Neural-network predictions (not simulated directly).

Task: estimate the ML-r2SCAN meta-GGA result for Ti₂W₂AlC₃ (P6₃/mmc, #194).
Answer: volume-normalized absorption cross section of a small nanosphere in water (400–700 nm) 11.4 μm²/μm³

Task: estimate the ML-r2SCAN meta-GGA result for Ti6Co5Sn (Immm).
Answer: volume-normalized absorption cross section of a small nanosphere in water (400–700 nm) 8.62 μm²/μm³

Task: estimate the ML-r2SCAN meta-GGA result for LaNbAg (P4/nmm, #129).
Answer: volume-normalized absorption cross section of a small nanosphere in water (400–700 nm) 15.5 μm²/μm³

Task: estimate the ML-r2SCAN meta-GGA result for Sr₂InGa₃ (Fmmm, #69).
Answer: volume-normalized absorption cross section of a small nanosphere in water (400–700 nm) 17.2 μm²/μm³